| Compound | Symmetry | System | Theory | Remark | Result |
|---|---|---|---|---|---|
| amorphous GaInTe (atomic ratio Ga:In:Te = 34:15:51) | - | - | ML-r2SCAN+rVV10 | a learned potential made the glass | E<sub>form</sub> -0.3 eV/atom |
| CuZn(110) on V2C(111) (ζ-Fe2N structure) | - | - | ML-r2SCAN+rVV10 | this method failed a lab check | W<sub>sep</sub> 3.0 J m-2 |
| B<sub>3</sub>CaNSr<sub>3</sub>Zn<sub>4</sub> | Cmcm | V<sub>N</sub><sup>×</sup>, N-rich limit | ML-r2SCAN+rVV10 | - | ΔE<sub>f</sub> 3.4 eV |
| Im-3m Na(100)/R-3 CaPtF<sub>6</sub>(01-12) Schottky contact | - | - | ML-r2SCAN+rVV10 with HSE06 band edges | this method failed a lab check | E<sub>c</sub> − E<sub>F</sub> at the interface 1.1 eV |